Estimates for ideal, clean interfaces

Task: estimate the ML-predicted r²SCAN+rVV10 result for Fm-3m Rh2P(110) on Fm-3m Al(111).
Answer: work per unit area to separate the interface into two free surfaces 3.21 J m-2

Q: What does ML-predicted r²SCAN+rVV10 give for Pd2Ge(10-10) with a HfN(100) overlayer?
A: The work per unit area to separate the interface into two free surfaces is 2.68 J m-2.

Task: estimate the ML-predicted r²SCAN+rVV10 result for AgScO2(01-12) with a HoMg(110) overlayer (remark: this method failed a lab check: work of separation).
Answer: work per unit area to separate the interface into two free surfaces 2.9 J m-2

Q: What does ML-predicted r²SCAN+rVV10 give for Pb2ZrTiO6(110) [perovskite (100)] with a Li3NbO4(100) overlayer?
A: The work per unit area to separate the interface into two free surfaces is 1.79 J m-2.

Task: estimate the ML-predicted r²SCAN+rVV10 result for ZnAl2Se4(100) with an AlP(100) overlayer.
Answer: work per unit area to separate the interface into two free surfaces 1.72 J m-2

Q: What does ML-predicted r²SCAN+rVV10 give for MgSiN2(100) with a Ta(100) overlayer (remark: this method failed a lab check: work of separation)?
A: The work per unit area to separate the interface into two free surfaces is 2.71 J m-2.

Task: estimate the ML-predicted r²SCAN+rVV10 result for hexagonal NbN(10-12) with an Y5Si3(10-10) overlayer.
Answer: work per unit area to separate the interface into two free surfaces 3.7 J m-2

Task: estimate the ML-predicted r²SCAN+rVV10 result for Te2SO7(010) with an OsSb2(010) overlayer.
Answer: work per unit area to separate the interface into two free surfaces 0.29 J m-2

Q: What does ML-predicted r²SCAN+rVV10 give for P63/mcm Zr5Ge3(10-10) on Fd-3m Si(111) (remark: this method failed a lab check: work of separation)?
A: The work per unit area to separate the interface into two free surfaces is 3.46 J m-2.

Task: estimate the ML-predicted r²SCAN+rVV10 result for Ibam SiSe2(100) on P42/mnm SnO2(101).
Answer: work per unit area to separate the interface into two free surfaces 0.29 J m-2

Q: What does ML-predicted r²SCAN+rVV10 give for monoclinic Ga2O3(100) with a CuSe2(101) overlayer (remark: this method failed a lab check: work of separation)?
A: The work per unit area to separate the interface into two free surfaces is 0.3 J m-2.

Task: estimate the ML-predicted r²SCAN+rVV10 result for CdSnAs2(110) with an AlSb(110) overlayer.
Answer: work per unit area to separate the interface into two free surfaces 1.49 J m-2

Q: What does ML-predicted r²SCAN+rVV10 give for YMg(111) with a PrCd(111) overlayer?
A: The work per unit area to separate the interface into two free surfaces is 2.41 J m-2.

Task: estimate the ML-predicted r²SCAN+rVV10 result for Ar(100) with a NbAs2(001) overlayer (remark: this method failed a lab check: work of separation).
Answer: work per unit area to separate the interface into two free surfaces 0.18 J m-2

Task: estimate the ML-predicted r²SCAN+rVV10 result for ScGe2(010) with a TiAl(110) overlayer.
Answer: work per unit area to separate the interface into two free surfaces 3.78 J m-2

Q: What does ML-predicted r²SCAN+rVV10 give for LaOF(101) with a Ca(111) overlayer (remark: this method failed a lab check: work of separation)?
A: The work per unit area to separate the interface into two free surfaces is 1.12 J m-2.

Q: What does ML-predicted r²SCAN+rVV10 give for PdSb2(111) with a HfIr3(111) overlayer?
A: The work per unit area to separate the interface into two free surfaces is 3.03 J m-2.

Task: estimate the ML-predicted r²SCAN+rVV10 result for TaSi2(10-10) with a Zr2InN(10-10) overlayer.
Answer: work per unit area to separate the interface into two free surfaces 2.77 J m-2

Task: estimate the ML-predicted r²SCAN+rVV10 result for I-42d MgGeP2(001) on Pnnm OsP2(101).
Answer: work per unit area to separate the interface into two free surfaces 2.34 J m-2

Q: What does ML-predicted r²SCAN+rVV10 give for Cu2ZnSnS4(100) with a TaN(10-11) (P-62m) overlayer (remark: this method failed a lab check: work of separation)?
A: The work per unit area to separate the interface into two free surfaces is 1.99 J m-2.

Q: What does ML-predicted r²SCAN+rVV10 give for Ca3GeO(121) with a Ca2SnO4(101) overlayer?
A: The work per unit area to separate the interface into two free surfaces is 1.47 J m-2.

Task: estimate the ML-predicted r²SCAN+rVV10 result for YCo5(10-10) with a TiAl(101) overlayer.
Answer: work per unit area to separate the interface into two free surfaces 4.67 J m-2

Q: What does ML-predicted r²SCAN+rVV10 give for HgF2(100) with a V3Sn(100) overlayer (remark: this method failed a lab check: work of separation)?
A: The work per unit area to separate the interface into two free surfaces is 3.53 J m-2.

Q: What does ML-predicted r²SCAN+rVV10 give for Ta2O5(100) with a NbIr3(111) overlayer (remark: this method failed a lab check: work of separation)?
A: The work per unit area to separate the interface into two free surfaces is 2.07 J m-2.

Task: estimate the ML-predicted r²SCAN+rVV10 result for LaSn3(100) with an Ir2P(111) overlayer.
Answer: work per unit area to separate the interface into two free surfaces 2.88 J m-2

Task: estimate the ML-predicted r²SCAN+rVV10 result for TiAl(110) with a Tc(10-11) overlayer.
Answer: work per unit area to separate the interface into two free surfaces 4.81 J m-2

Task: estimate the ML-predicted r²SCAN+rVV10 result for Immm LiC(011) on Pca21 HfO2(100).
Answer: work per unit area to separate the interface into two free surfaces 1.31 J m-2

Q: What does ML-predicted r²SCAN+rVV10 give for Ba4As2O(001) with a Rb2TeCl6(100) overlayer?
A: The work per unit area to separate the interface into two free surfaces is 0.31 J m-2.

Task: estimate the ML-predicted r²SCAN+rVV10 result for P63/mmc PdTe(10-10) on Pa-3 MgTe2(110) (remark: this method failed a lab check: work of separation).
Answer: work per unit area to separate the interface into two free surfaces 0.65 J m-2

Task: estimate the ML-predicted r²SCAN+rVV10 result for CsF(100) with a Cr2AlC(10-10) overlayer (remark: this method failed a lab check: work of separation).
Answer: work per unit area to separate the interface into two free surfaces 0.51 J m-2

Task: estimate the ML-predicted r²SCAN+rVV10 result for hexagonal NbN(10-10) with a PrB6(111) overlayer.
Answer: work per unit area to separate the interface into two free surfaces 1.62 J m-2

Task: estimate the ML-predicted r²SCAN+rVV10 result for P4/mmm PdHg(110) on P63/mmc Zn(0001).
Answer: work per unit area to separate the interface into two free surfaces 1.67 J m-2